Rough figures, taken from calculations and perturbed at random.

Note that the approximate r²SCAN migration barrier Em in the [0 0 1] direction for Agᵢ diffusion in β-trisilicon tetranitride (charge state 0, unpaired electrons: 1) is about 0.64 eV.
If you need the solute segregation energy ΔE_seg referenced to a bulk-like site in Si for In substituting for Ge or Si at the Ge/Si(110) heterointerface (0.8×10¹⁴ cm⁻²), approximate r²SCAN gives about -0.3 eV.
The predicted ε(0/-2) − Ev for the S_O–Mg_Hf complex in monoclinic hafnium(IV) oxide (P2₁/c, monoclinic), using approximate r²SCAN, is about 1.61 eV.
According to approximate r²SCAN, the barrier to migration along the (0 0 1) plane for migration of the Ga_Si–Va_Si pair in 4H-carborundum (charge state -1, unpaired electrons: 2) equals about 5.07 eV.
The work of adhesion W_adh for rigid separation obtained with approximate r2SCAN+rVV10 for the ML SnSe₂/NbSe₂ interface is about 0.44 J/m².
For the Eb (neutral pair from neutral constituents, positive if bound) of the Liᵢ–C_Ge complex in diamond-cubic germanium (Fd3̄m, cubic), approximate HSE06 yields about 0.24 eV.
Density functional theory with approximate r²SCAN puts the barrier to migration along the (0 0 1) plane for Arᵢ diffusion in bulk 2H-moly disulfide (charge state 0) (remark: r2SCAN's barrier changed by -0.35 eV from the smaller supercell to the larger, so it may not be converged in the cell's size) at about 0.95 eV.
For the interface of BaZrₓSn₁₋ₓO₃ (x = 0.75) with BaSnₓTi₁₋ₓO₃ (x = 0.5), pseudomorphic on BaSn₀.₅Ti₀.₅O₃(001) (remark: this method failed a lab check: barrier for electrons), approximate dielectric-dependent hybrid + SOC gives the CBO (second layer − the first layer) as -0.9 eV.
For Be on Al's site next to Li on Al's site in wurtzite AlN (P63mc), the approximate HSE06 ε(-2/-3) − Ev is about 2.7 eV.
For reference, the approximate HSE06 Eb (neutral pair from neutral constituents, positive if bound) for Mg on Zr's site next to Y on Zr's site in monoclinic ZrO2 (P21/c) is 0.44 eV.
In the case of the Ta_Hf–C_O complex in monoclinic hafnium(IV) oxide (P2₁/c, monoclinic) (remark: the host may rearrange around C_O–Ta_Hf(+5); C_O–Ta_Hf(+5) may not be converged), the ε(+5/+4) − Ev from approximate PBE0 is about 2.5 eV.
Approximate r2SCAN+rVV10 with HSE06 band edges puts the VBO (bottom layer − the top layer) for BN/SnS bilayer (remark: this method failed a lab check: barrier for holes) at 1.80 eV.
Next is the Mg_Hf–Al_Hf complex in o-hafnium(IV) oxide (Pca2₁, orthorhombic) (remark: the host may rearrange around Al_Hf–Mg_Hf(0); the host may rearrange around Mg_Hf(0)), where approximate PBE0 puts the Eb (Al_Hf× + Mg_Hf× → (Al_Hf–Mg_Hf)×, positive if bound) at 0.99 eV.
Question: For Mg on ZnSe(001) (remark: this method failed a lab check: a barrier's change between two contacts on one III–V crystal; this method failed a lab check: a barrier's change between two nitrides or other such compounds on Si or Ge), what is the Schottky barrier to the conduction band in approximate r2SCAN with HSE06 band edges? Answer: 0.61 eV.
For the Ec − ε(+2/0) for B on Ga's site next to interstitial Be in wurtzite GaN (P63mc), the approximate HSE06 value is about 1.0 eV.
The approximate HSE06 result for the Eb (N_O• + N_O• → (N_O–N_O)••, positive if bound) of N on O's site next to N on O's site in HfZrO4 (Pc, an ordered alloy) is about 3.37 eV.
